Q: What does ML-HSE06 with spin–orbit coupling give for the Al₀.₆₈₇₅Ga₀.₃₁₂₅Sb/In₀.₄₃₇₅Al₀.₃₁₂₅Ga₀.₂₅As₀.₈₇₅Sb₀.₁₂₅ interface on a (110) Al₀.₁₂₅Ga₀.₈₇₅Sb substrate (remark: this method failed a lab check)?
A: The hole barrier from Al₀.₆₈₇₅Ga₀.₃₁₂₅Sb into In₀.₄₃₇₅Al₀.₃₁₂₅Ga₀.₂₅As₀.₈₇₅Sb₀.₁₂₅ is 0.2 eV.

Task: estimate the ML-DFT-r2SCAN result for Ba₃Zn₂In₃ (Cmcm, #63).
Answer: bulk modulus 28 GPa

Q: What does ML-r²SCAN with HSE06 band edges give for Ir₂P in contact with Ge (110) (remark: this method failed a lab check)?
A: The electron barrier height is 0.5 eV.

Task: estimate the ML model of a learned potential result for amorphous Ge42Ga10Se40S8.
Answer: density ρ 4.6 g cm⁻³